Ba1 F6 Hg1 Ni1 [P-31c] / ML-r2SCAN+U+rVV10 / average electron effective mass: 0.70 m0